Machine-learning estimates for possibly hypothetical materials (not first-principles results).

SrCa2V10Ga2B22 (P4/mmm, #123) | ML-r²SCAN | ΔE_f: -0.69 eV atom⁻¹
LiFeSe2 (I-42d, #122) | ML-r²SCAN | incompressibility: 37.7 GPa
tetragonal Sn(101)/rhombohedral LaAlO3(0001) stack | ML-r2SCAN+rVV10 (remark: this method failed a lab check) | work of separation per unit area: 0.69 J m-2
C16H32N2O9 (P1, #1) | ML-r2SCAN+rVV10 | shear modulus G: 7.6 GPa